Formula, Space group, Method, F_vib(100 K) [meV/atom]
PdGa8C7, #166, ML-r2SCAN, 65.6
VO(P2O7)(PO4), #2, ML-r²SCAN+rVV10, 92.6
Tl3As5O14, #157, ML-r2SCAN, 65.0
K2U2SiO8F2, #2, ML-r2SCAN, 59.2
Ba14Gd7Nb7Al2Se42O3, I4/m, ML-r2SCAN, 19.0
Ba3RaIrO6, #167, ML-r2SCAN, 40.0
MnYAg4Se8, P4/m, ML-r2SCAN, 13.6
ordered Ca0.75Sr0.25O, #167, ML-r2SCAN, 49.2